SrNb₂O₆ [P3̄1m, no. 162] was studied in ML-r²SCAN, where its hole mass equals 2.5 m_e.

Sc₂FeCu₃Mo₂O₁₄ [Pmm2, no. 25] was studied in ML-r2SCAN+U, where its hole mass equals 4 m_e.

Within ML-r2SCAN+rVV10, RbKPbS2 [Imm2] is found to have a hole mass of 0.8 m_e.

BaLaMnN₄ [P2₁/m, no. 11] was studied in ML-r²SCAN, where its hole mass equals 4 m_e.

Within ML-r2SCAN+rVV10, C7H10S2 [Fdd2] is found to have a hole mass of 6 m_e.

Within ML-r2SCAN, without spin-orbit coupling, averaged at 300 K, over all directions, CdGa₄O₇ [C2/c, no. 15] is found to have a mean hole mass of 2.8 mₑ.

Al2IF5 [Immm] was studied in ML-r²SCAN, where its hole mass equals 1.3 m_e.

ordered Ba₀.₅SrCa₀.₅ZrSnO₆ [P3m1, no. 156] was studied in ML-r2SCAN+rVV10, where its hole mass equals 2.4 m_e.

Within ML-r2SCAN+rVV10, Pb₃Se₂Cl₂ [C2/m, no. 12] is found to have a hole mass of 0.4 m_e.

C19H16F4O [P-1] was studied in ML-r2SCAN+rVV10, where its hole mass equals 12 m_e.

Within ML-r2SCAN+rVV10, K10NaLiAs4 [P21] is found to have a hole mass of 6 m_e.

FeNb2O8(O2) [P-1] was studied in ML-r2SCAN+rVV10, where its hole mass equals 11 m_e.

Within ML-r2SCAN+U+rVV10, KAgCoBr4 [I-4] is found to have a hole mass of 4 m_e.

Within ML-HSE06 with spin-orbit coupling where it matters, averaged at 300 K, over all directions, Ge4Te3S [P2/c] is found to have a mean hole mass in HSE06 of 0.12 mₑ.

Within ML-r2SCAN, without spin-orbit coupling, averaged at 300 K, over all directions, MoN₂ [Cm, no. 8] is found to have a mean hole mass of 0.6 mₑ.

NaSr₄B₃N₆ [Im3̄m, no. 229] was studied in ML-r²SCAN, where its hole mass equals 1.0 m_e.

Within ML-r2SCAN+rVV10, Rb₃Pr₃Sb₄S₁₆ [P1̄, no. 2] is found to have a hole mass of 4 m_e.

Within ML-r2SCAN+rVV10, C₃₀H₁₂F₆P₂O₂Te₄ [P1̄, no. 2] is found to have a hole mass of 4 m_e.

Within ML-r2SCAN+rVV10, DyAl2PBr6 [Pc] is found to have a hole mass of 4 m_e.

Sr3FeRhO6 [R-3c] was studied in ML-r2SCAN+U, where its hole mass equals 5 m_e.

Within ML-r2SCAN+rVV10, RbBeAs [C2/m] is found to have a hole mass of 0.6 m_e.

Within ML-HSE06 with spin-orbit coupling where it matters, averaged at 300 K, over all directions, Sr₂PdS₃ [Immm, no. 71] is found to have a mean hole mass in HSE06 of 1.2 mₑ.

Within ML-r2SCAN+U, Ba3SrZn4O12 [Pm] is found to have a hole mass of 2.9 m_e.

Within ML-r²SCAN, HfAs₈O₁₈ [C2/c, no. 15] is found to have a hole mass of 2.9 m_e.